monolayer α-In2Se3 (tetrahedral In down) on Rh(111) | ML-r2SCAN+rVV10 with HSE06 band edges (remark: this method failed a lab check) | barrier height ΦBn 0.47 eV
Ca2HgCdS4 (R-3m) | ML-r2SCAN | effective mass of a hole (m*h) 1.14 m0
W2TaNaN4 (No. 166) | ML-r2SCAN | intrinsic resistivity at 300 K 53 micro-ohm cm
largely disordered Sc3Pt on an amorphous Al2O3 substrate, with 2 O/nm² at the interface | ML-r2SCAN (remark: a learned potential made the glass) | work of separation with slabs frozen at the interface geometry 4.06 J/m^2